Estimates, from a fitted model

In contrast, K0.7Cs0.3B5.67 has an ML-estimated static permittivity of 6.5.